tetragonal Ag2 Ir4 Ni3 Sr8 in P4/m, No. 83 by ML-r2SCAN meta-GGA => R(550 nm) 47.4 %
monoclinic Fe3 Ga9 Sc1 in C2/m, No. 12 by ML-r2SCAN meta-GGA => R(550 nm) 55.6 %
tetragonal Nb1 W3 in P4/mmm, No. 123 by ML-r2SCAN meta-GGA => R(550 nm) 54.5 %
orthorhombic Al3 Cu2 Ir1 Ti1 Zr2 in Amm2, No. 38 by ML-r2SCAN meta-GGA => R(550 nm) 51.5 %